Estimates, from a fitted model

# ML-estimated lattice thermal conductivity [W/(m K)]
ordered Te₀.₅S₀.₅Ge = 1.2
LuSeAu = 2.6
Er₂Ta₂PdS₉ = 2.6
Ba₂CdSb₂ = 0.79
Sr₃InAs₃ (P2₁/c, no. 14) = 1.3
SrAgSb₂ = 1.1
In₀.₁₆Al₀.₆₄NiSb = 3.3
Sr0.8Ba0.2C = 2.9
GeBiTe₃ = 0.73
Nb0.85Pt0.8Ni0.2Sb = 3.8
Ti₅VSiAs₄ = 8
CaFeCoAs₂ = 3.8
EuBe2Ga3Sb5 = 3.1
Cu₂Te₂P = 1.9
HfBe₂Ge₂ = 12
Tb4ZrSeS7 = 1.7
Zn₀.₃₆₅Ga₀.₄₅₃S₀.₉₅O₀.₀₅ = 8
NbAlFe2 = 22
GeSeO = 3.9
Zr₅(SnSb)₂ (Cmce, no. 64) = 3.1
FeNiBi₆ (Im3̄, no. 204) = 1.1
Nb₀.₈₆CoSb₀.₄As₀.₆ = 5.0
FeAs₂S = 12
EuCrAg9Sb6 = 0.47
LaCd₂As₂ = 2.7
YInSi (F4̄3m, no. 216) = 4.7
InSbS = 2.2
HfSeS = 5.4
ordered Mg₀.₇₅Cd₀.₂₅S = 8
CaMg₂P₂ (P3̄m1, no. 164) = 5.9
ZrBiIr (F-43m) = 7.7
RuNiSi6 = 8